ML-r²SCAN with HSE06 band edges gives Sc substituting for S (Sc_{S}) in AlLiP2S6 in C2 (growth conditions most conducive to defect formation) (remark: further charges may be stable) a formation energy with Fermi level in mid gap of 3.43 eV. ML-hybrid DFT (HSE06) gives Sr3PbCl8 in R-3m a predicted band gap of 5.08 eV. ML-DFT (r2SCAN) gives La2K2O2TeS in P-1 an electronic permittivity of 4.37. ML-hybrid DFT (HSE06) predicts that In3Sc3P2O2F20 in P-1 has a predicted band gap of 4.74 eV. ML-DFT (r2SCAN) gives BiAu10La in Pmmm a plasma frequency of 4.23 eV. ML-DFT (r2SCAN) predicts that a (110)-oriented surface of cesium metaphosphate (CsPO3) in P2_1/c (from the bulk band edges) has an ionization potential of 6.07 eV. ML-DFT (r2SCAN) gives HfAlAsO6 in P4_2nm an energy of formation of -2.67 eV per atom. ML-DFT (r2SCAN) predicts that a (11-23)-oriented surface of Sc9Si5 in P6_3/m has an adsorption energy of O by r2SCAN of -3.88 eV. ML-r²SCAN+rVV10 with HSE06 band edges gives I4/mcm CuAl2(211) on R3m Sb2TeSe2(0001) (remark: this method failed a lab check) an electron barrier of -0.25 eV. ML-RPBE predicts that a (010)-oriented surface of Co9O in Cmmm has an adsorption energy of H by RPBE of -0.43 eV. ML-r²SCAN+rVV10 gives Fm-3m KI(110) on Pmc21 AlInN2(100) [wurtzite (11-20)] (remark: this method failed a lab check) a work of separation of 0.50 J/m². ML-HSE06 with spin–orbit coupling predicts that In0.5Al0.375Ga0.125As/GaAs0.25Sb0.75 on GaSb(001) (remark: this method failed a lab check) has a hole barrier from the first layer into the second of -0.57 eV. ML-r²SCAN+rVV10 gives B9H14Br5Zn2N in P-1 a bulk modulus of 10.3 GPa. ML-DFT (r2SCAN) predicts that Ga3Al3YBa9N13 in P1 (remark: without LO-TO splitting) has a top optical phonon of 704 cm⁻¹. ML-DFT (r2SCAN) predicts that a (103)-oriented surface of Al4Nb2Sc in I4/mmm has a surface energy of 2.01 J/m². ML-r²SCAN+rVV10 with HSE06 band edges predicts that the Hf(0001)–wurtzite-type AlN(10−10) interface has an electron barrier of 2.50 eV.